Estimates, from a fitted model

Columns: ML-estimated band gap [eV]; ML-estimated polycrystalline bulk modulus [gigapascals]
Cu2Gd0.14O4Y0.86 | 1.02, 157
monoclinic BiRbP2Se6 (P2_1, no. 4) | 1.70, 20.9
monoclinic MgLi3PCO7 (P2_1/m, no. 11) | 7.57, 66
orthorhombic Ba3B2P2N2 (P2_12_12_1, no. 19) | 2.13, 40.0
RbAg2BiS3 (P21/c) | 1.56, 27.0
hexagonal Li10N3I (P-6m2, no. 187) | 2.65, 41.1
SmCsTe2 | 2.24, 27.7
BiCu3Se3 | 0.84, 39.0
Ge0.2Ti0.8F3 | 2.48, 30.8
NdCsSe2 | 2.95, 36.4
CrCsSe2 | 1.34, 43.7
PdSr2GeO6 | 1.76, 164
EuTe2Zn | 1.52, 36.9
tetragonal Si0.08Ge0.92O2 (P4_32_12, no. 96) | 5.22, 32.3
Ga1.74Cu0.26S2.8 | 2.58, 55
HgEuO4Si | 2.87, 96